Rough figures, taken from calculations and perturbed at random

theta-Al2O3 (C2/m), N on O's site next to a vacancy of Al
functional: approximate hybrid DFT (HSE06)
remark: N_O–v_Al can rearrange into a lower defect
(0/+) CTL above the VBM: 2.07 eV

wurtzite AlN (P63mc), Ga on Al's site next to a vacancy of Al
functional: approximate hybrid DFT (HSE06)
remark: Ga_Al–v_Al can rearrange into a lower defect
(3-/2-) CTL above the VBM: 2.11 eV

rhombohedral lanthanum aluminum oxide, vacancy-Ca pair (V_{Al}–Ca_{La})
functional: approximate hybrid DFT (HSE06)
remark: the host may rearrange around Ca_La–v_Al(+1); a lower state of Ca_La–v_Al(+1) may be missing; the host may rearrange around Ca_La–v_Al(0)
(0/+) CTL above the VBM: 0.89 eV

cubic scandium(III) oxide (Ia-3, #206), N-F pair (N_{O}–F_{O})
functional: approximate hybrid DFT (HSE06)
(2+/3+) CTL above the VBM: 1.55 eV

c-silicon, Na-Au pair (Na_{i}–Au_{Si})
functional: approximate hybrid DFT (HSE06)
remark: at or just beyond a band edge in HSE06
(+/2+) CTL above the VBM: 0.1 eV

wurtzite zinc(II) oxide, Zn vacancy (V_{Zn})
functional: approximate hybrid DFT (HSE06)
(0/+) CTL above the VBM: 0.72 eV

monoclinic hafnium dioxide, Y-C pair (Y_{Hf}–C_{O})
functional: approximate hybrid DFT (HSE06)
(2-/0) CTL above the VBM: 3.83 eV

IGZO (InGaZnO4) (P2/m, #10), H-Sn pair (H_{i}–Sn_{Ga}), long-range-ordered alloy
functional: approximate hybrid DFT (HSE06)
(0/2+) CTL above the VBM: 2.63 eV

carbon (C) (Fd-3m, #227), P-P pair (P_{C}–P_{C})
functional: approximate hybrid DFT (HSE06)
remark: P_C–P_C(-1) has rearranged away from the named sites; the host may rearrange around P_C–P_C(-1); P_C–P_C(-2) has rearranged away from the named sites; the host may rearrange around P_C–P_C(-2)
(2-/-) CTL above the VBM: 4.61 eV

Cu2O (Pn-3m), interstitial H next to interstitial H
functional: approximate hybrid DFT (HSE06)
remark: the host may rearrange around H_i–H_i(-2)
(2-/0) CTL above the VBM: 1.97 eV

HZO (HfZrO4) (Pc, #7), Ti-Sc pair (Ti_{Hf}–Sc_{Hf}), long-range-ordered alloy
functional: approximate hybrid DFT (HSE06)
(2-/-) CTL above the VBM: 4.18 eV

monoclinic zirconium oxide, Ga-C pair (Ga_{Zr}–C_{O})
functional: approximate hybrid DFT (HSE06)
(2+/3+) CTL above the VBM: 3.41 eV

bixbyite In2O3 (Ia-3), vacancy of In next to interstitial F
functional: approximate hybrid DFT (HSE06)
remark: v_In–F_i(0) can rearrange into a lower defect; the host may rearrange around v_In–F_i(0); v_In–F_i(-2) can rearrange into a lower defect; the host may rearrange around v_In–F_i(-2); v_In–F_i can rearrange into a lower defect
(2-/0) CTL above the VBM: 2.31 eV

4H-silicon carbide, C vacancy (V_{C})
functional: approximate hybrid DFT (HSE06)
(2-/-) CTL above the VBM: 2.29 eV

β-silicon nitride, Si vacancy (V_{Si})
functional: approximate hybrid DFT (HSE06)
remark: v_Si can rearrange into a lower defect
(-/0) CTL above the VBM: 1.48 eV

zinc-blende SiGe (F-43m), vacancy of Si next to interstitial F, an ordered alloy
functional: approximate hybrid DFT (HSE06)
remark: v_Si–F_i(0) can rearrange into a lower defect; v_Si–F_i(-1) can rearrange into a lower defect
(-/0) CTL above the VBM: 0.87 eV

wurtzite GaN (P63mc), C on Ga's site next to Fe on Ga's site
functional: approximate hybrid DFT (HSE06)
(+/2+) CTL above the VBM: 0.51 eV

hafnon (hafnium orthosilicate), Ti-La pair (Ti_{Hf}–La_{Hf})
functional: approximate hybrid DFT (HSE06)
(+/2+) CTL above the VBM: 0.11 eV

quartz (silicon dioxide) (P3221, #154), Mg-B pair (Mg_{Si}–B_{Si})
functional: approximate hybrid DFT (HSE06)
(-/0) CTL above the VBM: 3.6 eV

cubic gallium(III) arsenide, Si-Se pair (Si_{Ga}–Se_{As})
functional: approximate hybrid DFT (HSE06)
(0/2+) CTL above the VBM: 1.27 eV

fluorite calcium fluoride, Y-Y pair (Y_{Ca}–Y_{Ca})
functional: approximate hybrid DFT (HSE06)
remark: the host may rearrange around Y_Ca–Y_Ca(0); the host may rearrange around Y_Ca–Y_Ca(-1)
(-/0) CTL above the VBM: 8.5 eV

zircon-type ZrSiO4, vacancy-La pair (V_{O}–La_{Zr})
functional: approximate hybrid DFT (HSE06)
(+/2+) CTL above the VBM: -0.36 eV

bixbyite yttrium(III) oxide, yttrium–oxygen divacancy (V_{Y}–V_{O})
functional: approximate hybrid DFT (HSE06)
remark: the host may rearrange around v_O–v_Y(+3); the host may rearrange around v_O–v_Y(+2)
(2+/3+) CTL above the VBM: 0.24 eV

zinc-blende cadmium telluride, vacancy-Ag pair (V_{Te}–Ag_{Cd})
functional: approximate hybrid DFT (HSE06)
(-/+) CTL above the VBM: 1.3 eV

zinc-blende ZnS (F-43m, #216), vacancy-Cl pair (V_{Zn}–Cl_{S})
functional: approximate hybrid DFT (HSE06)
remark: the host may rearrange around Cl_S–v_Zn(+1)
(-/+) CTL above the VBM: 0.82 eV

beta-gallia (C2/m, #12), S-N pair (S_{O}–N_{O})
functional: approximate hybrid DFT (HSE06)
(-/+) CTL above the VBM: 2.82 eV

2H-tungsten disulphide, interstitial H atom (H_{i})
functional: approximate hybrid DFT (HSE06)
(0/+) CTL above the VBM: 1.34 eV

h-boron nitride (P63/mmc, #194), B-B pair (B_{N}–B_{N})
functional: approximate hybrid DFT (HSE06)
(-/0) CTL above the VBM: 3.82 eV

tetragonal stannous oxide, Ga-Ga pair (Ga_{Sn}–Ga_{Sn})
functional: approximate hybrid DFT (HSE06)
(0/2+) CTL above the VBM: 0.32 eV

MgO (Fm-3m), Li on Mg's site next to a vacancy of Mg
functional: approximate hybrid DFT (HSE06)
remark: the host may rearrange around Li_Mg–v_Mg(+1)
(0/+) CTL above the VBM: -0.16 eV